ML-r2SCAN meta-GGA predicts that germanium-arsenic-antimony-sulfur glass (35 at.% Ge, 14 at.% As, 12 at.% Sb and 39 at.% S) (remark: a learned potential made the glass) has a DC dielectric constant of 17.4.

ML-HSE06 + SOC gives the In₀.₆₈₇₅Ga₀.₃₁₂₅As₀.₅₆₂₅P₀.₄₃₇₅/InₓGa₁₋ₓAs (x = 0.875) heterojunction, strained to InP (001) (remark: this method failed a lab check) a CBM of the second layer relative to the first layer of -0.27 eV.

ML-HSE06 hybrid DFT predicts that the (001) surface plane of Rb₂SrAs₂O₇ in C2/c, monoclinic (from the bulk band edges) has a VBM depth below vacuum of 7.02 eV.

ML-r2SCAN+rVV10 predicts that the (100) surface of Na2S3 in Cmc21 (from the bulk band edges) has a VBM depth below vacuum of 5.37 eV.

ML-r2SCAN+rVV10 with HSE06 band edges gives monolayer WSSe (S side down) on TiS2 (remark: this method failed a lab check) a Schottky barrier height for electrons of 1.69 eV.

ML-r2SCAN meta-GGA gives HfVAs₂ in P3̄m1, trigonal a free-carrier plasma frequency of 2.18 eV.

ML-r2SCAN meta-GGA gives a-SiO₂/a-HfO₂ (Th oxide layer, 10.9×10¹⁴ cations cm⁻²) (remark: a learned potential made the glass; this method failed a lab check; the HfO2 is largely crystalline) a ΔVT of -0.413 V.

ML-r2SCAN meta-GGA predicts that Si₂₉.₆B₁₀.₄O₃₀N₃₀ glass (remark: a learned potential made the glass) has a DC dielectric constant of 5.54.

ML-r2SCAN meta-GGA gives Ti₃Be₄Si₄ in Immm, orthorhombic a free-carrier plasma frequency of 3.36 eV.

ML-r2SCAN+rVV10 with HSE06 band edges gives Co(101̄0)/1L-HfSe₂ (remark: this method failed a lab check) a Schottky barrier height for electrons of 0.21 eV.

ML-r2SCAN meta-GGA gives SiAu₄In in P2₁/m, monoclinic an estimated bandgap energy of 0.00 eV.

ML-r2SCAN meta-GGA predicts that a neutral Vac(O) center in lithium niobate in R3c, rhombohedral (O-rich conditions) has a defect formation enthalpy ΔHf of 6.32 eV.

ML-r2SCAN meta-GGA predicts that NiCu5Rh2 in Pbam has a free-carrier plasma frequency of 4.35 eV.

ML-r2SCAN with HSE06 band edges gives a Vac(Se) center in BeIn₄P₄Se in R3m, rhombohedral (in the growth environment that most promotes this defect) (remark: further charges may be stable) a defect formation energy E^f for a mid-gap Fermi level of 1.14 eV.

ML-r2SCAN+rVV10 gives Au(110)/1L-MoSSe (S side down) an unrelaxed work of separation W_sep of 0.83 J/m2.

ML-r2SCAN, quasi-harmonic to first order predicts that SrAuO₂ in C2/m, monoclinic has a direction-averaged linear expansion coefficient αL(300 K) computed with the r2SCAN functional of 10.1 ppm/°C.

ML-r2SCAN+rVV10 predicts that Mg₁₇.₄K₁₄.₆Si₁₁.₃Al₃.₈O₅₂.₉ glass (remark: a learned potential made the glass) has a ΔEf of -2.82 eV per atom.

ML-r2SCAN+rVV10 gives amorphous Sb58Na42 oxide (remark: a learned potential made the glass) a dens. of 4.71 g/cm³.

ML-r2SCAN with HSE06 band edges predicts that a S(N) center in gallium nitride in P6₃mc, hexagonal (remark: further charges may be stable) has an E(+/0) - E_VBM of 3.20 eV.

ML-r2SCAN+rVV10 predicts that the (111) surface plane of C₅H₆N₂S in C2/c, monoclinic has a VBM depth below vacuum of 5.42 eV.

ML-r2SCAN+rVV10 with HSE06 band edges gives P-6m2 TaN(10-10) on Cmcm InBr(110) (remark: this method failed a lab check) a Schottky barrier height for electrons of 1.40 eV.

ML-r2SCAN+rVV10 predicts that BaCaAsI in R3m has a hole effective mass mh* of 2.90 m_e.

ML-r2SCAN+rVV10 gives Sb(0001) on HfSiO4(100) (zircon structure) (remark: this method failed a lab check) an interfacial work of separation of 0.35 J/m2.

ML-r2SCAN+rVV10 predicts that the (0001) surface plane of NaAg₂Te₂ in P3̄m1, trigonal has a surface energy per unit area of 0.29 J/m2.